# A fitted model's guesses for known or invented materials

| compound | space group | method | bulk modulus [GPa] |
|---|---|---|---|
| ReGe3HRu3 | Immm | ML-GGA-PBEsol | 234 |